formula, symmetry, case, functional, remark, transition level above valence band (0/-1) [eV]
MgGeN₂, No. 122, Ga dopant on a Ge site (Ga_Ge), ML-r2SCAN with HSE06 band edges, further charges may be stable, 0.90
IrSbP, No. 61, P monovacancy (V_P), ML-DD-RSH-CAM, further charges may be stable, 0.67
BaN₆, No. 70, N monovacancy (V_N), ML-DD-RSH-CAM, further charges may be stable, 6.01
InN, No. 186, Mg dopant on an In site (Mg_In), ML-PBE0, further charges may be stable, 0.02
Sc₂O₃, No. 12, Ru dopant on a Sc site (Ru_Sc), ML-r2SCAN with HSE06 band edges, further charges may be stable, 3.78
BiNaTe₂, No. 15, Na monovacancy (V_Na), ML-hybrid DFT (HSE06), further charges may be stable, 0.00
TlZnPS, No. 160, P antisite on the S site (P_S), ML-r2SCAN+rVV10 with HSE06 band edges, further charges may be stable, 0.01
InBO₃, No. 167, N dopant on an O site (N_O), ML-hybrid DFT (HSE06), further charges may be stable, 2.84
CeTlNaF₆, No. 163, Tl antisite on the F site (Tl_F), ML-r2SCAN with HSE06 band edges, further charges may be stable, 3.01
cubic diamond (C), -, substitutional S (S_C), ML-DFT (r2SCAN), further charges may be stable, 5.02
RuGe, P213, Bi on Ge's site, ML-hybrid DFT (HSE06), further charges may be stable, 0.46
LiMgN, P21/c, Li on Mg's site, ML-DD-RSH-CAM, further charges may be stable, 1.31
SnMg₂GeN₄, No. 31, Co dopant on a Mg site (Co_Mg), ML-r2SCAN with HSE06 band edges, further charges may be stable, 3.15
SnAl₄O₇, No. 31, Fe dopant on a Sn site (Fe_Sn), ML-r2SCAN with HSE06 band edges, further charges may be stable, 4.24
AlInCdS₄, No. 82, S antisite on the Al site (S_Al), ML-r2SCAN with HSE06 band edges, further charges may be stable, 1.76
kesterite SnMgCu₂S₄, -, Cu monovacancy (V_Cu), ML-r2SCAN with HSE06 band edges, further charges may be stable, 0.08
SiS2, Ibam, Ga on Si's site, ML-hybrid DFT (HSE06), further charges may be stable, 0.81
SrSiP₂, No. 167, P self-interstitial (Pᵢ), ML-hybrid DFT (HSE06), further charges may be stable, 0.88
CdCaGe₂Te₄, No. 10, Cd monovacancy (V_Cd), ML-hybrid DFT (HSE06), further charges may be stable, 0.00
HgAs2S4, P1, As vacancy, ML-r2SCAN+rVV10 with HSE06 band edges, further charges may be stable, 0.88
ZnO, Fm-3m, C on O's site, ML-r2SCAN with HSE06 band edges, further charges may be stable, 1.98
CdScAsS, R3m, As on S's site, ML-r2SCAN+rVV10 with HSE06 band edges, further charges may be stable, 0.00
NaMg3Zn3In2AgS10, P-1, Ni on Mg's site, ML-hybrid DFT (HSE06), further charges may be stable, 1.94
SrCO3, R-3c, interstitial H, ML-r2SCAN with HSE06 band edges, further charges may be stable, 3.61